Estimates for ideal, clean interfaces

With ML-r2SCAN+rVV10, we obtain for I4/mcm Ni$_2$B(211) covered by Pm$\bar{3}$m PaIr$_3$(110) a separation work of 4.5 J/m2.
Calculations on F$\bar{4}$3m AlAs(110) covered by P6$_3$mc PbI$_2$(0001) with ML-r2SCAN+rVV10 yield a separation work of 0.2 J/m2.
Calculations on Pnma GaO$_2$H(100) covered by C2/m SrBi$_2$O$_4$(100) with ML-r2SCAN+rVV10 yield a separation work of 0.33 J/m2.
Calculations on Pnma YCrO$_3$(100) covered by Cmcm Gd$_3$NbO$_7$(100) with ML-r2SCAN+rVV10 yield a separation work of 2.22 J/m2.